Estimated by a model fitted to DFT

[surrogate r2SCAN+rVV10] I4/mcm Mo5Ge3(101) on Pm-3m VRh3(110): W_sep = 4.2 J/m^2
[surrogate r2SCAN+rVV10] film of Ni₃Ge (110) (Pm-3m) on MgI₂ (0001) (P-3m1) (remark: this method failed a lab check: work of separation): W_sep = 0.8 J/m^2
[surrogate r2SCAN+rVV10] film of Ti (0001) (P6₃/mmc) on SiTe₂ (10-10) (P-3m1): W_sep = 2.9 J/m^2
[surrogate r2SCAN+rVV10] Ni(001) on GaN(11−20) (wurtzite structure) (remark: this method failed its lab check): W_sep = 2.7 J/m^2
[surrogate r2SCAN+rVV10] CoAl (110)–B-terminated ZrB₂ (0001) interface (remark: this method has passed no lab check, and failed one on pairs that react): W_sep = 4.7 J/m^2
[surrogate r2SCAN+rVV10] film of TbTe (100) (Fm-3m) on TmIn₃ (110) (Pm-3m): W_sep = 1.1 J/m^2
[surrogate r2SCAN+rVV10] film of Cu₆Sn₅ (100) (C2/c) on Ti₅Te₄ (110) (I4/m): W_sep = 0.9 J/m^2
[surrogate r2SCAN+rVV10] Pnma NiGe(001) on I41md NbAs(101): W_sep = 2.4 J/m^2
[surrogate r2SCAN+rVV10] film of Sb₂Te (0001) (P-3m1) on Co₂Si (001) (Pnma): W_sep = 1.7 J/m^2
[surrogate r2SCAN+rVV10] P-421c Pd4S(100) on I-42d CuGaS2(110) (remark: this method failed a lab check: work of separation): W_sep = 1.8 J/m^2
[surrogate r2SCAN+rVV10] film of AlGaN₂ (110) (Pmc2₁) [wurtzite (10-10)] on Ag₂SeO₄ (001) (Fddd): W_sep = 2.1 J/m^2
[surrogate r2SCAN+rVV10] film of RbYS₂ (10-14) (R-3m) on Ag₂O₃ (110) (Fdd2): W_sep = 2 J/m^2
[surrogate r2SCAN+rVV10] film of TbZn (110) (Pm-3m) on Pt₂Ge₃ (100) (Pnma): W_sep = 3 J/m^2
[surrogate r2SCAN+rVV10] film of Rh (100) (Fm-3m) on PtSn (10-11) (P6₃/mmc): W_sep = 3.5 J/m^2
[surrogate r2SCAN+rVV10] film of Ba₄Sb₂O (001) (I4/mmm) on La₂Sn₂O₇ (100) (Fd-3m): W_sep = 2.6 J/m^2
[surrogate r2SCAN+rVV10] P42/mnm MoO2(100) on Im-3m W(110): W_sep = 3.1 J/m^2